Neural-network predictions (not calculations).

| Formula | Space group | Functional | Remark | Result |
|---|---|---|---|---|
| monoclinic Zr16InGa3N12 | No. 6 | ML-r2SCAN meta-GGA | without LO-TO splitting | highest-frequency Γ mode without LO–TO splitting 566 cm⁻¹ |
| monoclinic Ca2Eu2SnF10 | No. 4 | ML-HSE06 hybrid DFT | - | predicted bandgap energy 2.26 eV |